At the ML-HSE06 hybrid DFT level, Bi2 Cs2 Ga1 Ni1 [Ibam, no. 72] shows an estimated band gap of 0.00 eV. According to ML-HSE06 hybrid DFT, Fr2LiTaO4 [Cmc21] has an estimated band gap of 5.28 eV. According to ML-HSE06 hybrid DFT, Ag1 I1 O6 Pb2 [Pa-3, no. 205] has an estimated band gap of 3.15 eV. At the ML-HSE06 hybrid DFT level, Mg1 O6 Sr1 Ta1 Y1 [Pc, no. 7] shows an estimated band gap of 6.01 eV. At the ML-HSE06 hybrid DFT level, Cl8 Hg1 Tl2 [C2/m, no. 12] shows an estimated band gap of 2.63 eV. At the ML-HSE06 hybrid DFT level, Cu2 Pd9 V1 [P4/mmm, no. 123] shows an estimated band gap of 0.00 eV. According to ML-HSE06 hybrid DFT, U(Se2O4)2·2H2O [C2/c] has an estimated band gap of 3.91 eV. At the ML-HSE06 hybrid DFT level, Ca3As2P4O16 [C2/c] shows an estimated band gap of 6.21 eV. According to ML-HSE06 hybrid DFT, HfTe8Cl6 [P-1] has an estimated band gap of 1.54 eV. At the ML-HSE06 hybrid DFT level, Cs2 Mg1 S2 Sn1 Te2 [P-1, no. 2] shows an estimated band gap of 2.55 eV. At the ML-DD-RSH-CAM with spin-orbit coupling level, InGa7S12 [P-1] shows an estimated band gap of 3.38 eV. According to ML-HSE06 hybrid DFT, Os2ZrSi [Fm-3m] has an estimated band gap of 0.92 eV. At the ML-HSE06 hybrid DFT level, Nb5 S42 Sr17 Ta5 [P1, no. 1] shows an estimated band gap of 2.07 eV. At the ML-HSE06 hybrid DFT level, Ag23 Cu1 F44 Te3 [P1, no. 1] shows an estimated band gap of 0.86 eV. At the ML-HSE06 hybrid DFT level, Ag1 Cs2 F6 Sb1 [R3, no. 146] shows an estimated band gap of 4.53 eV. According to ML-HSE06 hybrid DFT, Ba6 Fe1 O14 Ti3 [Pc, no. 7] has an estimated band gap of 2.26 eV. At the ML-HSE06 hybrid DFT level, AgTiNbO5 [P21/m] shows an estimated band gap of 3.41 eV. At the ML-HSE06 hybrid DFT level, Ni1 P1 S4 [C2/m, no. 12] shows an estimated band gap of 0.00 eV. At the ML-HSE06 hybrid DFT level, Au4 Bi2 Pd1 [I4/mmm, no. 139] shows an estimated band gap of 0.00 eV. According to ML-HSE06 hybrid DFT, Na1 Nd2 O12 Rb1 Ta2 Zn3 [Pcc2, no. 27] (remark: 4f levels left out) has an estimated band gap of 4.28 eV. According to ML-HSE06 hybrid DFT, In3PN5 [I4/mcm] has an estimated band gap of 0.00 eV. According to ML-HSE06 hybrid DFT, Ca1 F6 Na1 Tl1 [P42nm, no. 102] has an estimated band gap of 5.76 eV. At the ML-HSE06 hybrid DFT level, Hf1 Li4 S4 [I-42m, no. 121] shows an estimated band gap of 4.40 eV. According to ML-HSE06 hybrid DFT, As1 Cs1 Cu2 K1 P1 S8 [P-1, no. 2] has an estimated band gap of 2.56 eV.